| formula | space group | system | functional | remark | result |
|---|---|---|---|---|---|
| Be2GeSiAs4(102) | I-42m | - | ML-r²SCAN+rVV10 | - | E_vac − E_VBM 5.29 eV |
| monolayer ZrS2 on PdBi2 | - | - | ML-r²SCAN+rVV10 with HSE06 band edges | this method failed a lab check | n-type Schottky barrier 0.28 eV |
| amorphous As28Ti54Se18 | - | - | ML-r2SCAN | a learned potential made the glass | static dielectric constant 17.9 |
| BaSiS3 | C2/c | at 300 K | ML-r²SCAN+rVV10 | - | lattice thermal conductivity without isotope scattering 1.26 W/(m·K) |
| Hf3TiAl2Cu2Ni2Ge2 | P1 | - | ML-r2SCAN | - | incompressibility 146 GPa |
| Pb (001) on a TiO2-terminated SrTiO3 (001) (cubic perovskite type) substrate | - | - | ML-r²SCAN+rVV10 with HSE06 band edges | - | n-type Schottky barrier 0.30 eV |
| WRe4Cu4 | Cm | - | ML-r²SCAN, quasi-harmonic to first order | - | mean linear thermal expansion coefficient at 300 K from r2SCAN 7.5 ppm/K |
| Na3PO4 | Pmn21 | - | an ML model of an optimally tuned hybrid | - | estimated band-gap energy 8.38 eV |
| Y6Nb4Ga5Fe6Pd2 | C2 | - | ML-r2SCAN | - | shear modulus μ 50 GPa |
| Cd | Im-3m | Pd at infinite dilution | ML-r2SCAN | - | heat of solution with respect to the pure elemental solute -0.54 eV |
| Ti7SiAs8 | Fm-3m | paired Si-on-Ti and Ti-on-Si antisites, charge: 0 | ML-r2SCAN | - | site-exchange energy for two neighboring atoms 1.93 eV |
| CuZn (110) on a ZrSiO4 (101) (zircon type) substrate | - | - | ML-r²SCAN+rVV10 with HSE06 band edges | - | n-type Schottky barrier 2.75 eV |
| RhBe2 | I4/mmm | paired Rh-on-Be and Be-on-Rh antisites, charge: 0 | ML-r2SCAN | - | site-exchange energy for two neighboring atoms 2.32 eV |
| Sr5BiP2F | I4/mcm | - | ML-r2SCAN | - | effective mass of a hole (m*h) 0.47 mₑ |
| LaScPd4(010) | Cmcm | - | ML-r2SCAN | - | surface energy σ 1.16 J/m^2 |
| Ca2SnSiP4 | I-4 | at 300 K | ML-r2SCAN | - | lattice thermal conductivity without isotope scattering 1.55 W/(m·K) |
| interface of PbTiO3 with PbSnO3, strained to SrSnO3 (001) | - | - | an ML model of a dielectric-dependent hybrid+SOC | this method failed a lab check | valence band discontinuity ΔEv (positive if higher in PbTiO3) 0.53 eV |
| interface of Si0.5Ge0.5 with Al0.25Ga0.75As0.5625Sb0.4375, strained to Ge (110) | - | - | ML-HSE06+SOC | this method failed a lab check | conduction band discontinuity ΔEc (positive if higher in Al0.25Ga0.75As0.5625Sb0.4375) 0.20 eV |
| YTi5Co3 | Pmm2 | - | ML-r2SCAN | - | estimated band-gap energy 0.00 eV |
| amorphous SiO2/HfO2 with a mixed-oxide dipole layer (50% Sr, 50% Th) | - | - | ML-r2SCAN | a learned potential made the glass; this method failed a lab check; the HfO2 is largely crystalline | gate threshold voltage shift -0.797 V |
| ordered Sc0.5Ga0.5N | Pna21 | carriers: electrons | ML-HSE06 with spin-orbit coupling where it matters, over all directions | - | electron effective mass 0.94 mₑ |
| cubic LaS (100)/cubic Bi4Si3O12 (110), coincidence cell 2 | - | - | ML-r²SCAN+rVV10 | this method failed a lab check | work of separation per unit area 1.69 J/m^2 |
| YCa6Rh | C2/c | - | ML-r2SCAN | - | incompressibility 21.4 GPa |
| K2Pd3OF12 | R-3m | at 300 K | ML-r2SCAN | - | lattice thermal conductivity without isotope scattering 1.05 W/(m·K) |
| amorphous Mg2Ta2O7/1L-MoS2 insulator-semiconductor interface | - | - | ML-r²SCAN with hybrid band edges | a learned potential made the glass; this method failed a lab check | conduction band offset (CBO, barrier for electrons) 2.20 eV |
| MgZrF6 | R-3 | - | ML-r²SCAN+U and HSE06 | - | high-frequency relative permittivity 1.98 |
| IrAl3Pt2 | Pbcn | - | ML-PBEsol | - | intrinsic resistivity at 300 K 14.4 uOhm cm |
| Ba2ZnGe2O7 | P-421m | V on Zn's site, in the growth that favours it most | ML-r²SCAN with HSE06 band edges | further charges may be stable | defect formation energy at mid-gap -0.30 eV |
| amorphous germanium-antimony-tellurium (40 at.% Ge, 36 at.% Sb and 24 at.% Te) | - | - | ML-r²SCAN+rVV10 | a learned potential made the glass | density 5.75 g cm⁻³ |
| BaNiTeGa | R3m | - | ML-r2SCAN | - | plasma energy 3.14 eV |
| Ga12TiO20 | I23 | - | ML-r²SCANh | - | total (electronic + ionic) dielectric constant 15.6 |
| CaP4O4 | I4/mcm | - | ML-DD-RSH-CAM with spin-orbit coupling | - | estimated band-gap energy 3.62 eV |